Estimates, from a fitted model

Columns: ML-estimated band gap [eV]; ML-estimated Debye temperature [kelvin]; ML-estimated highest zone-center phonon frequency [cm⁻¹]
Ca2P4Cd3O15 5.11 420 1127
Cs2Sn(SbSe3)2 1.36 150 239
CdAg2(AsO3)2 2.81 260 822
Yb2Bi2I1.8Br0.2O5 2.47 220 576
K3NaSn2.76Ge0.24Se8 2.14 150 291
Cs2GaPt3Se6 1.39 130 263
Mg1.2Be0.8GeSe4 2.21 270 482
K3P0.7As0.3 1.00 210 189